Surrogate-model predictions

Calculations on Mn on C's site next to interstitial vanadium (V, which isn't a vacancy) in 4H-SiC (P63mc) with estimated hybrid DFT (HSE06) yield a binding energy Eb (Mn_C′ + vanadium_i^{×} ⇌ (Mn_C-vanadium_i)′, > 0 is attractive) of 1.54 eV.
Calculations on the Na_Hf–Cd_Hf pair in monoclinic HfO2 with estimated hybrid DFT (HSE06) yield a binding energy Eb (neutral defects, > 0 is attractive) of 0.93 eV.